Estimated by a model fitted to DFT

- lanthanum(0001) (P63/mmc) on a TaNi2(001) (I4/mmm) substrate: ML-predicted r²SCAN+rVV10 interfacial work of separation 3.57 J m-2
- calcium sulfate (100) (Cmcm) on a lithium sulfide (111) (Fm-3m) substrate: ML-predicted r²SCAN+rVV10 interfacial work of separation 0.38 J m-2